Estimated by a model fitted to DFT

dinickel germanide (100) with an yttrium monosilicide (010) overlayer / ML-r²SCAN+rVV10 / work of separation (WoS) 3.05 J/m^2
rubidium iodate (112̄0) with a dihafnium silicide (001) overlayer / ML-r²SCAN+rVV10 (remark: this method failed a lab check: work of separation) / work of separation (WoS) 6.12 J/m^2
barium oxide (100) with a tetragonal yttrium disilicide (101) overlayer / ML-r²SCAN+rVV10 (remark: this method failed a lab check: work of separation) / work of separation (WoS) 1.37 J/m^2
Sr₃Ti₂O₇(001) with an AlB2-type yttrium disilicide (101̄0) overlayer / ML-r²SCAN+rVV10 (remark: this method failed a lab check: work of separation) / work of separation (WoS) 1.41 J/m^2
P63/mmc Ti2AlC(0001) on Pbcn Mo2C(101) / ML-r²SCAN+rVV10 / work of separation (WoS) 4.58 J/m^2
Ta₆S(101̄) with a palladium(111) overlayer / ML-r²SCAN+rVV10 / work of separation (WoS) 4.47 J/m^2
interface between lithium(110) and B-ended aluminium diboride-type scandium diboride (0001) / ML-r²SCAN+rVV10 (remark: this method has passed no lab check, and failed one on pairs that react) / interfacial cleavage energy 4.22 J/m^2
divanadium carbide (010) with a dinickel boride (101) overlayer / ML-r²SCAN+rVV10 / work of separation (WoS) 4.8 J/m^2
I4/mcm Zr2Ni(101) on P-3m1 TiTe2(0001) / ML-r²SCAN+rVV10 / work of separation (WoS) 1.86 J/m^2
potassium bismuthide (0001) with a ruthenium(0001) overlayer / ML-r²SCAN+rVV10 (remark: this method failed a lab check: work of separation) / work of separation (WoS) 1.21 J/m^2
barium carbonate (100) with a zirconium dodecaboride (111) overlayer / ML-r²SCAN+rVV10 (remark: this method failed a lab check: work of separation) / work of separation (WoS) 0.94 J/m^2
Nb₃Te(100) with a Zr₅Te₄(100) overlayer / ML-r²SCAN+rVV10 / work of separation (WoS) 1.42 J/m^2